# Properties predicted by machine learning for possibly hypothetical materials (not first-principles results)

Compound; Theory; Remark; Conduction band offset E_c(second layer) − E_c(first layer) [eV]
In0.875Al0.125As0.4375Sb0.5625/AlSb (substrate: GaSb(110)); ML-HSE06 + spin-orbit coupling; this method failed a lab check; 0.85
In0.5Al0.5As0.625P0.375/Al0.0625Ga0.9375As0.875P0.125 (substrate: InP(001)); ML-HSE06 + spin-orbit coupling; this method failed a lab check; -0.35
InGaAs (In fraction 0.9375)/In0.3125Al0.6875As0.875P0.125 (substrate: In0.5625Ga0.4375As(001)); ML-HSE06 + spin-orbit coupling; this method failed a lab check; 0.99
Al0.875Ga0.125As0.1875P0.6875Sb0.125/GaAsP (P fraction 0.9375) (substrate: GaAs(001)); ML-HSE06 + spin-orbit coupling; this method failed a lab check; 0.16
AlPSb (Sb fraction 0.75)/Al0.5Ga0.5As0.1875Sb0.8125 (substrate: InAs(001)); ML-HSE06 + spin-orbit coupling; this method failed a lab check; 0.19
AlGaAs (Al fraction 0.75)/AlAs (substrate: InAs0.875P0.125(001)); ML-HSE06 + spin-orbit coupling; this method failed a lab check; -0.03
AlAsP (P fraction 0.375)/InGaSb (In fraction 0.5) (substrate: In0.625Ga0.375P(001)); ML-HSE06 + spin-orbit coupling; this method failed a lab check; 0.04
Zn0.125Mg0.875S0.75Te0.25/MgS0.125Se0.625Te0.25 (substrate: In0.75Al0.25As(001)); ML-HSE06 + spin-orbit coupling; this method failed a lab check; 0.01
AlP0.8125Sb0.1875/Hg0.3125Zn0.6875S0.9375Se0.0625 on GaAs0.5625P0.4375(001); ML-HSE06 + spin-orbit coupling; this method failed a lab check; -0.37
In0.375Ga0.625As0.3125P0.6875/Al0.25Ga0.75As0.625Sb0.375 on Al0.3125Ga0.6875As(001); ML-HSE06 + spin-orbit coupling; this method failed a lab check; 0.25
AlAsSb (Sb fraction 0.3125)/AlGaP (Al fraction 0.375) (substrate: GaAs(001)); ML-HSE06 + spin-orbit coupling; this method failed a lab check; -0.10
In0.5Ga0.5As0.875Sb0.125/Al0.3125Ga0.6875P0.125Sb0.875 (substrate: InP(001)); ML-HSE06 + spin-orbit coupling; this method failed a lab check; 0.93
AlGaAs (Al fraction 0.3125)/InGaAs (In fraction 0.25) (substrate: AlAs(001)); ML-HSE06 + spin-orbit coupling; this method failed a lab check; -0.48
MgS/InAlAs (In fraction 0.4375) (substrate: GaAs(001)); ML-HSE06 + spin-orbit coupling; this method failed a lab check; -0.31
AlGaN (Al fraction 0.25)/InAlN (In fraction 0.1875) (substrate: ZnO(10−10)); ML-HSE06 + spin-orbit coupling; this method failed a lab check; 0.06
AlGaAs (Al fraction 0.6875)/In0.625Ga0.375As0.1875P0.8125 (substrate: GaAs(001)); ML-HSE06 + spin-orbit coupling; this method failed a lab check; -0.36